# Machine-learning estimates for real and hypothetical materials

Calculations on BaInGaF6 in P312 with ML-r²SCAN yield a gap slope with pressure of -92 meV/GPa.